The following values are all machine-learning estimates of the named functional's results, rather than calculations or measurements. Some random noise has been added.

ML-predicted r2SCAN relaxed interfacial work of separation for an interface holding 4.8 atoms/nm² of F between W(110) and ZrC(110) (rock salt structure) (remark: not checked against measurements): 3.1 J/m².
We consider Mg(0001) on FeB-type TiB(101) with Cr at a coverage of 1/2 ML between them (remark: not checked against measurements), for which the ML-predicted r2SCAN relaxed interfacial work of separation is 2.60 J/m².
Next is Cu(001)/C40-type TaSi2(0001) with Al impurities at 5.1e14 cm⁻² between film and substrate (remark: not checked against measurements), where ML-predicted r2SCAN puts the interfacial work of separation (both surfaces relaxed, impurity retained by the one that binds it more strongly) at 3.21 J/m2.
The entry for ZrGe on SiGe(110) with an interstitial Mn atom at the interface (remark: an idealized interface) records the ML-predicted r2SCAN interfacial segregation energy (energy at the preferred interface site, taking the semiconductor interior as zero) as -2.7 eV.
For reference, the ML-predicted HSE06 neutral complex binding energy for the B interstitial with the Pd-on-La substitution as its nearest neighbour in LaAlO3 is 4.91 eV.
Checked the ML-predicted HSE06 pairwise binding energy for Ag substituting for Ge adjacent to the Ta_i defect in SiGe (remark: all defects neutral) and got 2.2 eV.
The ML-predicted HSE06 data give the association energy (energy released on pairing, with all species neutral) for one Fe atom in place of a host Si atom as a nearest neighbour of Mg on the Ge sublattice in SiGe as 1.32 eV.
At the ML-predicted r2SCAN level, the interface segregation energy (referenced to the dopant inside the semiconductor, negative if the best interface site attracts it) for the Fe interstitial in the interfacial region of amorphous Si0.7Ge0.3O2/Si(001) (remark: an idealized interface; a learned potential made the glass) is about -0.19 eV.
Applied to Ga occupying one Ge site at the interface between Na and Ge(111) (remark: an idealized interface), ML-predicted r2SCAN gives the interfacial segregation energy (energy at the preferred interface site, taking the semiconductor interior as zero) as -0.16 eV.
The binding energy (separated minus paired, all defects neutral) for a complex of Ba occupying one Mo site and an extra Li atom on the monolayer at nearest-neighbour separation in monolayer MoSe2, according to ML-predicted HSE06, is 1.8 eV.
With exchange and correlation described by ML-predicted r2SCAN, the segregation energy (energy change on moving the dopant from inside the semiconductor to its most stable interface site) for a substitutional Te atom at the junction of amorphous Hf0.5Zr0.5O1.45N0.36 and Si(001) (remark: an idealized interface; a learned potential made the glass) is -1.6 eV.
If you need the neutral-pair binding energy for the 1NN complex of interstitial Nb with a single Ni atom replacing Ti in anatase TiO2, ML-predicted HSE06 gives about 5.20 eV.
The value we adopt for the ML-predicted HSE06 total neutral-cluster binding energy of the dopant-decorated vacancy S3PV in Ge is 7.75 eV.
Here the relaxed film-substrate work of separation for Mg(0001) deposited over 1.7e14 atoms/cm² of O on TiB(101) (FeB structure) (remark: this method has passed no lab check, and failed one on pairs that react) is given by ML-predicted r2SCAN+rVV10 as 2.0 J/m².
